Machine-learning estimates, not calculations

| formula | theory | remark | result |
|---|---|---|---|
| RuO2(101) deposited on GaS(0001) | ML-estimated r2SCAN+rVV10 | this method failed a lab check: work of separation | separation work 0.3 J m⁻² |
| TiAl(001) deposited on DyCl3(021) | ML-estimated r2SCAN+rVV10 | this method failed a lab check: work of separation | separation work 1.4 J m⁻² |
| NiSi2(110) deposited on Cu3NbS4(110) | ML-estimated r2SCAN+rVV10 | this method failed a lab check: work of separation | separation work 1.1 J m⁻² |
| R-3m As(0001) on I41/a CaWO4(101) | ML-estimated r2SCAN+rVV10 | this method failed a lab check: work of separation | separation work 0.3 J m⁻² |
| MgCN2(01-12) deposited on TlErS2(0001) | ML-estimated r2SCAN+rVV10 | - | separation work 0.2 J m⁻² |
| Pm-3n Mo3Si(110) on P63/mmc Ru(0001) | ML-estimated r2SCAN+rVV10 | - | separation work 5 J m⁻² |
| P63/mmc AuSn(10-11) on Pmn21 AgCd2GaS4(100) | ML-estimated r2SCAN+rVV10 | this method failed a lab check: work of separation | separation work 0.8 J m⁻² |
| Fm-3m ThGe(100) on P63mc CdS(10-10) | ML-estimated r2SCAN+rVV10 | this method failed a lab check: work of separation | separation work 1.1 J m⁻² |
| Pnma IrSi(101) on P6/mmm FeSn(20-21) | ML-estimated r2SCAN+rVV10 | - | separation work 2.4 J m⁻² |
| Cmcm SrSn(001) on F-43m TiNiSn(110) | ML-estimated r2SCAN+rVV10 | this method failed a lab check: work of separation | separation work 1.8 J m⁻² |
| Fe(100) deposited on SnO2(101) | ML-estimated r2SCAN+rVV10 | this method failed a lab check: work of separation | separation work 2.6 J m⁻² |
| IrGe4(0001) deposited on Sr2Ge(100) | ML-estimated r2SCAN+rVV10 | this method failed a lab check: work of separation | separation work 1.8 J m⁻² |
| Pd2Si(11-21) deposited on LaGaO3(110) | ML-estimated r2SCAN+rVV10 | this method failed a lab check: work of separation | separation work 1.2 J m⁻² |
| Cmc21 Ag5SbS4(110) on P21/c Ba2Bi2O5(10-1) | ML-estimated r2SCAN+rVV10 | - | separation work 0.6 J m⁻² |
| HfSi2(010) deposited on Ca2Ga2O5(110) | ML-estimated r2SCAN+rVV10 | this method failed a lab check: work of separation | separation work 2 J m⁻² |
| SrNbO3(010) deposited on hexagonal NbN(10-10) | ML-estimated r2SCAN+rVV10 | - | separation work 2.5 J m⁻² |
| YGe3(010) deposited on Mo(100) | ML-estimated r2SCAN+rVV10 | - | separation work 4.2 J m⁻² |
| Pt3Ge(101) deposited on V(111) | ML-estimated r2SCAN+rVV10 | - | separation work 5.3 J m⁻² |
| Ge(111) deposited on BaCl2(001) | ML-estimated r2SCAN+rVV10 | - | separation work 0.5 J m⁻² |
| TiB2(0001) deposited on LaMg(110) | ML-estimated r2SCAN+rVV10 | - | separation work 3.7 J m⁻² |
| BaTi2O5(10-1) deposited on KErS2(10-14) | ML-estimated r2SCAN+rVV10 | - | separation work 1.1 J m⁻² |
| Fe3Al(100) deposited on NiB(110) | ML-estimated r2SCAN+rVV10 | - | separation work 4.6 J m⁻² |
| PtAl(110) deposited on NiS(02-21) | ML-estimated r2SCAN+rVV10 | - | separation work 1.9 J m⁻² |
| Pmmn Cu3Sn(001) on Fm-3m Li2O(111) | ML-estimated r2SCAN+rVV10 | this method failed a lab check: work of separation | separation work 0.6 J m⁻² |
| Hf(10-10) deposited on body-centered cubic W(110) | ML-estimated r2SCAN+rVV10 | - | separation work 5.2 J m⁻² |
| InF3(01-12) deposited on KAgO(101) | ML-estimated r2SCAN+rVV10 | - | separation work 0.6 J m⁻² |
| Pt(001)/NiSi2(110) (fluorite structure) | ML-estimated r2SCAN+rVV10 | this method has passed no lab check, and failed one on pairs that react | ideal work of separation (W_sep) 4.4 J m⁻² |
| MnPt(001) deposited on Si(110) | ML-estimated r2SCAN+rVV10 | this method failed a lab check: work of separation | separation work 3.5 J m⁻² |
| Pbam Ti9Se2(010) on Fd-3m Ge(111) | ML-estimated r2SCAN+rVV10 | this method failed a lab check: work of separation | separation work 1.8 J m⁻² |
| Tl(0001)/WB(110) (α-MoB structure) | ML-estimated r2SCAN+rVV10 | this method has passed no lab check, and failed one on pairs that react | ideal work of separation (W_sep) 1.5 J m⁻² |
| Ag3Sn(021) deposited on RbHoSe2(10-14) | ML-estimated r2SCAN+rVV10 | this method failed a lab check: work of separation | separation work 0.7 J m⁻² |
| Pnnm CaBr2(010) on Fm-3m K2O(110) | ML-estimated r2SCAN+rVV10 | - | separation work 0.9 J m⁻² |